Estimates for ideal, clean interfaces

{"compound": "hexagonal Ta2AlC(0001)/orthorhombic MgGeN2(010) interface", "method": "surrogate r2SCAN+rVV10", "remark": "this method failed a lab check: work of separation", "ideal work of separation [J/m^2]": 3.37}